Properties predicted by machine learning for known or invented materials (not first-principles results).

Compound  Method  Remark  Result
crystalline HfZrN₂ electrode on amorphous hafnium silicate  ML-r2SCAN  a learned potential made the glass  unrelaxed interfacial separation energy per unit area 0.87 J m-2
1L gallium(II) sulfide contacted by rhodium (100)  ML-r2SCAN+rVV10 with HSE06 band edges  this method failed a lab check  n-type barrier height 1.05 eV